Machine-learning estimates, not calculations

## Li (111)/Al$_{5}$C$_{3}$N (0001) junction
ML-estimated r2SCAN+rVV10 results
remark: this method failed a lab check: work of separation
work of interfacial separation: 0.85 J/m^2

## Hf$_{2}$Ge (211)/PbS (111) junction
ML-estimated r2SCAN+rVV10 results
remark: this method failed a lab check: work of separation
work of interfacial separation: 1.54 J/m^2

## BiTaO$_{4}$ (010)/BaSiN$_{2}$ (010) junction
ML-estimated r2SCAN+rVV10 results
work of interfacial separation: 0.58 J/m^2

## Zn (0001)/PdSi (111) interface
ML-estimated r2SCAN+rVV10 results
remark: this method has passed no lab check, and failed one on pairs that react
work of separation (WoS): 1.64 J/m^2

## P42/mnm GeO2(100) on P42/nmc ZrO2(001)
ML-estimated r2SCAN+rVV10 results
work of interfacial separation: 0.61 J/m^2

## Zn (0001)/PtSi (111) interface
ML-estimated r2SCAN+rVV10 results
remark: this method has passed no lab check, and failed one on pairs that react
work of separation (WoS): 1.78 J/m^2

## P-3m1 TiTe2(0001) on Fm-3m Cu(110)
ML-estimated r2SCAN+rVV10 results
work of interfacial separation: 1.3 J/m^2

## Ta$_{2}$B (101)/Gd$_{2}$BiO$_{2}$ (103) junction
ML-estimated r2SCAN+rVV10 results
work of interfacial separation: 2.69 J/m^2

## Na (110)/ZrPtGe (100) junction
ML-estimated r2SCAN+rVV10 results
work of interfacial separation: 1.62 J/m^2

## Ta$_{4}$N$_{5}$ (001)/SmRh (100) junction
ML-estimated r2SCAN+rVV10 results
work of interfacial separation: 3.62 J/m^2

## P63/mcm Zr5Si3(0001) on P63/mmc V2GaC(0001)
ML-estimated r2SCAN+rVV10 results
work of interfacial separation: 4.46 J/m^2

## Sc (0001)/ZnWO$_{4}$ (010) interface
ML-estimated r2SCAN+rVV10 results
remark: this method failed a lab check: a work of adhesion's change between two substrates
work of separation (WoS): 3.27 J/m^2